crystal	symmetry	functional	result
BiRhRuO6	#11	ML-r2SCAN+rVV10	cohesive energy 4.70 eV/atom
Ti6Ge	#164	ML-DFT (r2SCAN)	mean sound speed 3.51 km/s
KNa2LiP2O7	#129	ML-r2SCAN + spin-orbit coupling	valence spin splitting 0.00 meV
MnFe2Br8	#12	ML-r2SCAN+U+rVV10 shifted to the HSE06 gap	direct absorption at 589 nm 0.1 per μm
C14H18N12O8Zn	#2	ML-r2SCAN+rVV10 shifted to the HSE06 gap	Abbe number 25.4
ThRhY2	P4/mmm	ML-r2SCAN+rVV10	cohesive energy 5.60 eV/atom
LaIr2Al9	#141	ML-DFT (r2SCAN)	interband ε2 (1.5 eV) 32.8
Sr2ScO3Cl	#129	ML-DFT (r2SCAN)	electron mass (in the ab plane) 0.53 m_e